Surrogate-model predictions for known or invented materials.

Formula & Symmetry & Functional & Remark & Result \\
\hline
interface between Pt3Ga and AlGaAs2(001) & - & ML-r²SCAN with HSE06 band edges & this method failed a lab check & electron barrier 1.0 eV \\
orthorhombic RbCs11O3 & Pmn21 & ML-r²SCAN+rVV10 & - & shear modulus 3.6 GPa \\
orthorhombic Cu6Ni6Sc & Immm & ML-DFT (r2SCAN) & - & bulk modulus 172 GPa \\
crystalline MoTa gate electrode on a-HfO2 & - & ML-DFT (r2SCAN) & a learned potential made the glass; this method failed a lab check & effective work function 3.9 eV \\